# Machine-learning estimates for possibly hypothetical materials

compound  method  interface energy [J/m²]
molybdenum disilicide/Ga2AsSb (001) Schottky junction  ML-DFT-r2SCAN  1.86